Approximate values: calculated results with some random noise added.

We report the approximate HSE06 hybrid DFT metastable transition level above valence band (0/-1) for As_Si–Hf_Si in α-quartz SiO2 (remark: As_Si–Hf_Si(-1) has rearranged away from the named sites; the host may rearrange around As_Si–Hf_Si(-1)) as about 3.2 eV.
With approximate HSE06 hybrid DFT, the metastable transition level above valence band (0/-1) for B_Be–Li_Be in bromellite (BeO) is about 8.50 eV.
Question: For Ca on Hf's site next to Mg on Hf's site in monoclinic HfO2 (P21/c) (remark: the host may rearrange around Ca_Hf–Mg_Hf(-2)), what is the metastable transition level above valence band (-1/-2) in approximate r2SCAN meta-GGA? Answer: about 0.47 eV.
In this work, the metastable transition level above valence band (+2/+1) for Al_Ti–N_O in anatase TiO2 at the approximate HSE06 hybrid DFT level is about 1.8 eV.
At the approximate r2SCAN meta-GGA level, the metastable transition level above valence band (-3/-4) for F_O–Si_Hf in HfSiO4 (No. 141) is 6.5 eV.
Result for the point defect Si_La in hexagonal La2O3 (No. 164), approximate HSE06 hybrid DFT level, metastable transition level above valence band (+1/0): 4.7 eV.
If approximate HSE06 hybrid DFT is used for S on As's site next to a vacancy of As in CuAu-I ordered InGaAs2 (P-4m2, an ordered alloy), the resulting metastable transition level above valence band (+1/0) is 0.6 eV.
Property: metastable transition level above valence band (+1/0); system: S_P–H_i in zinc-blende InP (No. 216); approximate r2SCAN meta-GGA value: about 0.51 eV.
This section concerns Al_Zr–Ga_Zr in monoclinic ZrO2, whose metastable transition level above valence band (-1/-2) in approximate r2SCAN meta-GGA is 0.45 eV.
Within the approximate r2SCAN meta-GGA approximation, the metastable transition level above valence band (+4/+3) for As on N's site next to Be on Ga's site in wurtzite GaN (P63mc) (remark: As_N–Be_Ga(+4) can rearrange into a lower defect; As_N–Be_Ga(+4) has rearranged away from the named sites; As_N–Be_Ga(+4) may not be converged; As_N–Be_Ga can rearrange into a lower defect) takes the value about -0.3 eV.
